Estimates, from a fitted model

For each compound: ML-estimated bulk modulus [GPa]; ML-estimated thermal conductivity [W/(m K)]; ML-estimated Debye temperature [K]; ML-estimated hardness [gigapascals]; ML-estimated atomic volume [Å³]
HgSe0.8S0.2: 55 0.69 150 0.42 27
Ga0.84C0.16N0.67: 190 32 600 16 11.7
RhInTe2: 54 3.3 190 1.9 25
TaCo: 243 21 330 12 14.1
Si0.21Ge0.79: 79 24 400 7.7 22
Dy2Ge5O13: 154 4.2 480 9 11.9
TiNO: 195 7.2 670 11 10.6
CuLuAs: 94 5.4 290 4.8 17.9